ML estimates for possibly hypothetical materials (not first-principles results):

Crystal, Symmetry, System, Theory, Remark, Result
Ta5V5Cu6, Pbam, (2 0 1) slab, ML-r²SCAN, -, work function φ 4.28 eV
LaNi3O9, R32, "O–Ni antisite pair, charge: 0", ML-r²SCAN, -, formation energy of a close antisite pair 3.27 eV
"InP/Al0.6875Ga0.3125As0.75Sb0.25 heterojunction, pseudomorphic on In0.125Ga0.875As(001)", -, -, ML-HSE06 + spin-orbit coupling, this method failed a lab check, valence band discontinuity ΔEv (positive if higher in InP) -0.37 eV
Hg2InCl5, Cmme, -, ML-r2SCAN+rVV10, -, predicted band-gap energy 2.51 eV
Ag37Bi2, P-3, -, ML-HSE06, -, predicted band-gap energy 0.00 eV
MgBe2P6, I4_1/a, -, ML-HSE06, -, predicted band-gap energy 1.56 eV
PtSi/BP (110) metal-semiconductor junction, -, -, ML-r²SCAN, -, interface energy per unit area 1.46 J/m²
"amorphous Si–Sb–S (11 at.% Si, 27 at.% Sb and 62 at.% S)", -, -, ML-r2SCAN+rVV10, a learned potential made the glass, Young's modulus E 16.8 GPa
monolayer PtS2 on Zn(10-10), -, -, ML-r2SCAN+rVV10 with HSE06 band edges, this method failed a lab check, Schottky barrier height for electrons 0.78 eV
Ba3(AsO4)2, R-3m, N on O's site, ML-r2SCAN with HSE06 band edges, further charges may be stable, trap level Et − Ev (+/0) 1.55 eV
GaS, P-6m2, "I-for-S substitution, optimal growth conditions for forming the defect", ML-r2SCAN+rVV10 with HSE06 band edges, further charges may be stable, defect formation energy at mid-gap 1.41 eV
Sr2CuVO6, Fm-3m, (111) surface, ML-r²SCAN, -, surface energy σ 1.13 J/m²
CsGaPo2, C2/c, -, ML-HSE06, -, predicted band-gap energy 1.54 eV
PtGe on ZnO(0001), -, -, ML-r2SCAN with HSE06 band edges, this method failed a lab check, Schottky barrier height for electrons 0.28 eV
MgTa2O6, Pc, -, ML-r2SCAN+U, -, modulus of rigidity (G) 89 GPa
Cs2GeTe3O12, R-3m, temperature: 300, ML-r²SCAN, -, "average lattice thermal conductivity κL at 300 K without isotope scattering (Boltzmann transport equation, r2SCAN) 4.7 W/(m K)"
NaAgCu2O4, C2/m, -, ML-r2SCAN+U, -, mh* 1.80 m_e
Ac2PaTaO8, P1, -, ML-HSE06, -, ε(0) 24.8
LaCuOS, P4/nmm, "(102) surface, from the bulk band edges", ML-r²SCAN, -, E_vac − E_VBM 3.87 eV
SnAs13O18, P1, -, ML-r2SCAN+U, -, modulus of rigidity (G) 9.0 GPa
"amorphous Si-Al-Mg-B-O-N (cation ratio Si:Al:Mg:B = 38:33:18:11, N/(N+O) = 0.08)", -, -, ML-r²SCAN, a learned potential made the glass, static relative permittivity 6.53
BaSnTe2, R-3m, (01-12) slab, ML-r²SCAN, -, E_vac − E_VBM 4.41 eV
Co (0001)/SrO-terminated SrTiO3 (001) (cubic perovskite structure) stack, -, -, ML-r2SCAN+rVV10, this method failed a lab check, work of separation W_sep 1.00 J/m²
Pt3In on InGaP2(001), -, -, ML-r²SCAN, -, interface energy per unit area 0.08 J/m²
SrAg2MgV2O8, Cc, Ho-for-Ag substitution, ML-r2SCAN with HSE06 band edges, further charges may be stable; 4f levels left out, trap level Et − Ev (+/0) 3.20 eV
olivine-type LiLuSiO4, -, temp. 300 K, ML-r²SCAN, -, isotopically pure lattice thermal conductivity 3.17 W/(m K)
SrSn2Se4, Pnma, (110) surface, ML-r2SCAN+rVV10, -, E_vac − E_VBM 5.10 eV
Y3ScO6, Ia-3, N-for-O substitution, ML-HSE06, further charges may be stable, acceptor ionization energy (0/-) 2.33 eV
SrAg, Cmcm, "neutral Sr vacancy, Sr-rich conditions", ML-r²SCAN, -, E_f 1.86 eV
"I4/mcm CuAl2(101) on Fm-3m SrO(100), fit 2", -, -, ML-r2SCAN+rVV10 with HSE06 band edges, this method failed a lab check, Schottky barrier height for electrons 1.27 eV
P-AuBr (001)/SnSe (010) (Cmcm), -, -, ML-r2SCAN+rVV10 with HSE06 band edges, -, valence band discontinuity ΔEv (positive if higher in AuBr) -1.39 eV
La2ZnGaC2, Cm, (1 3 0) slab, ML-GGA-PBEsol, -, surface energy σ 0.94 J/m²